Within ML-r2SCAN+rVV10, a neutral vacancy on the selenium sublattice in Hg$_{4}$SnSe$_{6}$ [C222, #21] (Se-rich) is found to have an E$_{f}$ of 1.10 eV.
the β-AlGaO$_{3}$/β-Ga$_{1.25}$Al$_{0.75}$O$_{3}$ interface on a ($\bar{2}$01) β-Al$_{0.75}$Ga$_{1.25}$O$_{3}$ substrate was studied in an ML model of a dielectric-dependent hybrid with spin–orbit coupling (remark: this method failed a lab check), where its ΔE$_{v}$ (β-AlGaO$_{3}$ relative to β-Al$_{0.75}$Ga$_{1.25}$O$_{3}$) equals -0.08 eV.
Within ML-r2SCAN+rVV10, the α-Pt$_{2}$Si(100)/hexagonal InGaO$_{3}$(10$\bar{1}$2) interface (remark: this method failed a lab check) is found to have an interface separation energy of 1.71 J m⁻².
BaCuTiSe3 [Cmcm] was studied in ML-r2SCANh (remark: without LO-TO splitting), where its highest Γ-point phonon frequency equals 241 cm-1.
K$_{2}$P$_{7}$I$_{11}$ [P1, #1] was studied in ML-HSE, where its estimated E$_{g}$ equals 2.41 eV.
the zircon-type HfSiO$_{4}$(100)/trigonal HfSe$_{2}$(0001) interface was studied in ML-r2SCAN+rVV10 with HSE06 band edges, where its ΔE$_{v}$ (HfSiO$_{4}$ relative to HfSe$_{2}$) equals -3.19 eV.
SrAg2Si2 [P4/nmm] was studied in ML-r²SCAN, where its intraband plasma frequency equals 5.37 eV.
Within ML-r2SCAN+rVV10, Ba$_{2}$ScAgTe$_{4}$ [P2/m, #10] is found to have an estimated E$_{g}$ of 0.52 eV.
an Ir(111) contact to single-layer α-In$_{2}$Se$_{3}$ (octahedral In down) was studied in ML-r2SCAN+rVV10, where its W$_{ad}$ (unrelaxed) equals 1.65 J m⁻².
Within ML-r2SCAN+rVV10, Sb(0001) on B-ended HfB2(0001) (aluminium diboride structure) (remark: this method failed a lab check) is found to have a work of interfacial separation per unit area of 1.44 J m⁻².
the Ga impurity in HCP Co at T = 600 K was studied in ML-r²SCAN, where its intergranular segregation free energy equals -0.17 eV.
amorphous Si$_{0.66}$Al$_{0.29}$Ti$_{0.05}$O$_{1.855}$ was studied in ML-r²SCAN (remark: a learned potential made the glass), where its energy of formation (E$_{form}$) equals -2.96 eV per atom.
Al2SbSe4 [P4/nnc] was studied in ML-r2SCAN+rVV10, where its ΔH$_{f}$ equals -0.79 eV per atom.
Rb$_{2}$UNp$_{2}$S$_{6}$ [C2/m, #12] was studied in ML-r²SCAN, where its ε$_{∞}$ equals 5.37.
Sc$_{2}$Ge$_{2}$SeS$_{4}$ [P$\bar{3}$m1, #164] was studied in ML-r²SCAN, where its electron effective mass equals 0.59 m_0.
Rb$_{4}$TeS [P4/mmm, #123] was studied in ML-r2SCAN+rVV10, where its electron effective mass equals 0.36 m_0.
Mg and Sc on each other's sites in Mg6Sc3Au2S [P-62m] (charge: 0) was studied in ML-r²SCAN, where its energy required to interchange two atoms on nearby lattice sites equals 0.46 eV.
Within ML-r²SCAN, the (0 0 1) surface plane of SiSn$_{4}$Ge$_{2}$SO$_{13}$ [P4/nmm, #129] is found to have a γ$_{surf}$ of 0.81 J m⁻².
Within ML-r²SCAN, the (0 1 0) surface plane of NbPd$_{4}$Au [C2/m, #12] is found to have a work function Φ of 4.79 eV.
The (2 1 1) surface plane of rubidium bromide (RbBr) [Fm$\bar{3}$m, #225] was studied in ML-r²SCAN, where its γ$_{surf}$ equals 0.19 J m⁻².
the orthorhombic RuB$_{2}$(001)/orthorhombic PtSi(011) interface, fit 2 was studied in ML-r2SCAN+rVV10 (remark: this method failed a lab check), where its interface separation energy equals 3.05 J m⁻².
Within ML-r²SCAN, the (112) surface of Pt6O [C2/m] is found to have a work function Φ of 5.79 eV.
amorphous Si45Ca34Y21 oxide was studied in ML-r2SCAN with HSE06's shift (remark: a learned potential made the glass; this method failed a lab check), where its estimated Tauc gap energy E$_{T}$ equals 6.23 eV.
amorphous Hf$_{0.62}$Si$_{0.2}$P$_{0.18}$O$_{2.09}$ was studied in ML-r²SCAN (remark: a learned potential made the glass), where its static relative permittivity equals 11.0.